Surrogate-model predictions

{"formula": "tetragonal BaHI(001)/hexagonal MoS2(0001) stack", "xc": "ML-r²SCAN+rVV10", "work of separation [J m⁻²]": 0.19}